{"formula": "crystalline Mo3YN4 on amorphous Al2O3 with 4.5 O/nm² between them", "xc": "ML-r2SCAN", "remark": "a learned potential made the glass", "work per unit area to separate the interface without relaxation [J/m²]": 3.46}
{"formula": "crystalline Pd3Zn–ZrO2 interface, with 7 interfacial O atoms per nm²", "xc": "ML-r2SCAN", "remark": "a learned potential made the glass", "work per unit area to separate the interface without relaxation [J/m²]": 2.59}